Estimates, from a fitted model

Table. ML-estimated electron affinity E_A [eV].
SnRb5CI3N2 [Amm2, orthorhombic] 1.7